cubic ordered Mg₀.₂₅Cd₀.₇₅S (P-43m, cubic), substitutional silver impurity at the cadmium site (Ag_Cd) by an ML model of the study of a defect (r²SCAN+rVV10, against HSE06's band edges, with one trapped carrier's self-interaction removed) (remark: further charges may be stable) → defect's formation energy in mid-gap, under the growth that favours it 0.7 eV